Properties predicted by machine learning:

Within ML-DFT (r2SCAN), CaYbAlF8 (P63/mcm) is found to have a predicted VBM–CBM gap of 1.3 eV.